crystalline TiAlN2 on amorphous Al2O3 with 2 O/nm² between them / ML-r2SCAN (remark: a learned potential made the glass; this method failed a lab check) / effective work function 3.83 eV
Sr15HgO4F24 (space group Cm) / ML-r2SCAN / estimated band gap 2.85 eV
Cs2HgSnSe4 (space group I-42m) / ML-HSE06 / estimated band gap 2.44 eV
lanthanum zirconium oxide (space group Fd-3m), Zr-site Nb (Nb_Zr), in the growth limit that most favours this defect / ML-r2SCAN with HSE06 band edges (remark: further charges may be stable) / formation energy with the Fermi level at midgap -0.42 eV
YZr4SiN4 (space group Pnma) / ML-r2SCAN / shear modulus of elasticity 125 GPa
Sr5Ca2Mn2P6 (space group P6122) / ML-r2SCAN+rVV10 (remark: without LO-TO splitting) / highest phonon wavenumber at q = 0 (without LO–TO splitting) 319 cm⁻¹
Ba12Zn6Al (space group Im-3) / ML-r2SCAN / estimated band gap 0.00 eV
V4C3 (space group Cmmm) / ML-PBEsol / intrinsic resistivity at 300 K 24.2 μΩ-cm
Sc5Ta6AlCo6Re (space group Pmmn) / ML-r2SCAN / plasma energy ħω_p (r2SCAN) 2.10 eV
TaPd2 on an InAlAs2(001) substrate / ML-r2SCAN with HSE06 band edges (remark: this method failed a lab check) / Schottky barrier height for electrons 0.59 eV
ZrGe2 on an O-terminated diamond(001) substrate / ML-r2SCAN / specific interface energy γi -4.40 J/m2
Si(100) with a hexagonal BN(0001) overlayer / ML-r2SCAN+rVV10 with HSE06 band edges / valence band offset Ev(BN) − Ev(Si) -1.94 eV